Machine-learning estimates for materials that may not exist:

[ML-r2SCAN+rVV10] 1L PdSe2 in contact with Zr (0001): energy per unit area to separate the interface into unrelaxed slabs = 5.59 J/m²
[ML-r2SCAN+rVV10] 1L ZrNCl in contact with ZrSiTe: energy per unit area to separate the interface into unrelaxed slabs = 0.22 J/m²
[ML-r2SCAN+rVV10] 1L SnSe in contact with Pb (111): energy per unit area to separate the interface into unrelaxed slabs = 0.51 J/m²
[ML-r2SCAN+rVV10] 1L WS2 in contact with NiSi2 (111): energy per unit area to separate the interface into unrelaxed slabs = 0.35 J/m²
[ML-r2SCAN+rVV10] monolayer MoSSe (S side down) on AuAl2(111): energy per unit area to separate the interface into unrelaxed slabs = 0.76 J/m²
[ML-r2SCAN+rVV10] monolayer ZrNCl on Bi(0001): energy per unit area to separate the interface into unrelaxed slabs = 0.21 J/m²
[ML-r2SCAN+rVV10] 1L GaTe in contact with WSi2 (110): energy per unit area to separate the interface into unrelaxed slabs = 0.87 J/m²
[ML-r2SCAN+rVV10] 1L MoSSe (Se side down) in contact with RhTe2: energy per unit area to separate the interface into unrelaxed slabs = 0.32 J/m²
[ML-r2SCAN+rVV10] monolayer WS2 on Tl(0001): energy per unit area to separate the interface into unrelaxed slabs = 0.44 J/m²
[ML-r2SCAN+rVV10] monolayer SnSe2 on Mo(110): energy per unit area to separate the interface into unrelaxed slabs = 6.36 J/m²
[ML-r2SCAN+rVV10] 1L MoSe2 in contact with PtTe2: energy per unit area to separate the interface into unrelaxed slabs = 0.28 J/m²
[ML-r2SCAN+rVV10] 1L GaSe in contact with Ru (11-20): energy per unit area to separate the interface into unrelaxed slabs = 1.56 J/m²
[ML-r2SCAN+rVV10] 1L PtS2 in contact with NiAl (110): energy per unit area to separate the interface into unrelaxed slabs = 1.35 J/m²
[ML-r2SCAN+rVV10] 1L SnS2 in contact with Al (100): energy per unit area to separate the interface into unrelaxed slabs = 7.55 J/m²
[ML-r2SCAN+rVV10] monolayer WSSe (S side down) on HfSiS: energy per unit area to separate the interface into unrelaxed slabs = 0.29 J/m²
[ML-r2SCAN+rVV10] 1L MoTe2 in contact with Sb (0001): energy per unit area to separate the interface into unrelaxed slabs = 0.27 J/m²
[ML-r2SCAN+rVV10] 1L SnS in contact with Bi (0001): energy per unit area to separate the interface into unrelaxed slabs = 0.38 J/m²
[ML-r2SCAN+rVV10] 1L PtS2 in contact with Nb (100): energy per unit area to separate the interface into unrelaxed slabs = 6.28 J/m²
[ML-r2SCAN+rVV10] 1L MoSSe (Se side down) in contact with VSe2: energy per unit area to separate the interface into unrelaxed slabs = 0.32 J/m²
[ML-r2SCAN+rVV10] 1L WSSe (Se side down) in contact with NiAl (110): energy per unit area to separate the interface into unrelaxed slabs = 0.45 J/m²
[ML-r2SCAN+rVV10] monolayer GeS on Sn(100): energy per unit area to separate the interface into unrelaxed slabs = 0.47 J/m²
[ML-r2SCAN+rVV10] monolayer α-In2Se3 (octahedral In down) on Mo(100): energy per unit area to separate the interface into unrelaxed slabs = 5.37 J/m²
[ML-r2SCAN+rVV10] monolayer α-In2Se3 (octahedral In down) on CoSi2(111): energy per unit area to separate the interface into unrelaxed slabs = 1.21 J/m²
[ML-r2SCAN+rVV10] 1L GaTe in contact with HfSiS: energy per unit area to separate the interface into unrelaxed slabs = 0.29 J/m²
[ML-r2SCAN+rVV10] 1L PtS2 in contact with Cu (111): energy per unit area to separate the interface into unrelaxed slabs = 1.34 J/m²
[ML-r2SCAN+rVV10] 1L PtSe2 in contact with VTe2: energy per unit area to separate the interface into unrelaxed slabs = 0.29 J/m²
[ML-r2SCAN+rVV10] 1L SnO in contact with Sb (01-12): energy per unit area to separate the interface into unrelaxed slabs = 0.30 J/m²
[ML-r2SCAN+rVV10] 1L WS2 in contact with Mg (10-10): energy per unit area to separate the interface into unrelaxed slabs = 0.50 J/m²
[ML-r2SCAN+rVV10] 1L SnS in contact with CoSi2 (110): energy per unit area to separate the interface into unrelaxed slabs = 1.46 J/m²
[ML-r2SCAN+rVV10] 1L PdSe2 in contact with Cd (0001): energy per unit area to separate the interface into unrelaxed slabs = 0.52 J/m²
[ML-r2SCAN+rVV10] 1L PdSe2 in contact with NiSi2 (111): energy per unit area to separate the interface into unrelaxed slabs = 1.84 J/m²
[ML-r2SCAN+rVV10] 1L PtS2 in contact with Sc (0001): energy per unit area to separate the interface into unrelaxed slabs = 5.45 J/m²